Surrogate-model predictions

ML-predicted r2SCAN+rVV10 run on InAs (111)A on a SiO2 (101) [I-42d] substrate finished: work of separation = 1.45 J/m^2